Estimates, from a fitted model

Columns: ML-estimated θ_D [K]; ML-estimated melting point [K]; ML-estimated enthalpy of formation ΔH_f [eV/atom]
ZrPS = 440 1800 -1.47
Rh3 Te2 Ti2 = 250 1500 -0.70
Sr3CaZrO6 = 450 2400 -3.38
Si₀.₆Sn₀.₄Se₂ = 180 950 -0.50
C7 Fe2 I7 S2 = 140 640 0.18
CaSiIr = 280 1800 -0.84
La10 S19 (P4₂/n) = 310 1900 -2.16
Cl15 Cu1 Ga2 Mn1 Rb3 = 160 540 -1.50
Ta₀.₉₉Zr₀.₀₁ (Im3̄m) = 250 3300 -0.04
Ni1 Ru1 Si1 Ta1 = 310 1900 -0.56
B₀.₄₂Cr₂.₅₈ = 640 1900 -0.10
La3 S1 Sb5 = 230 1600 -1.26
Cd1 Gd1 K1 Te3 = 150 1300 -1.19
Al1 K1 Si1 = 350 1100 -0.20
ZrTc = 330 2200 -0.40
O6 Sb1 Sr2 Yb1 = 430 2400 -3.03
NdP0.4As0.6 = 310 2400 -1.69
As4 Ge1 Mg3 Na2 = 280 1200 -0.58
As1 Ba1 Bi2 S6 Tl1 = 190 990 -0.68
Nb1 O1 Ta1 Zr1 = 330 2200 -1.39
Co3 Pb7 = 170 780 0.14
I1 O1 Sn1 = 160 800 -1.10
O0.98S0.02 = 200 190 0.09
In8 La2 Ni1 = 210 1200 -0.46
In1 Lu1 Rh4 = 270 1800 -0.52
Ge2 K1 P2 = 290 1000 -0.33
B10 K2 Li2 O17 (C2/c) = 500 1000 -2.66
Lu₀.₃₈Sc₀.₆₂MnSi = 410 1700 -0.66
Ba₀.₃₃Sr₀.₆₇Pb₃ (P6₃/mmc) = 130 970 -0.43
As5 Ce4 Zn2 = 260 1700 -1.23
Nb₂₀.₄Ru₅.₇Ge₀.₂₇₃Sn₃.₆₂₇ = 370 2100 -0.26
O1 Sb1 = 250 1100 -1.20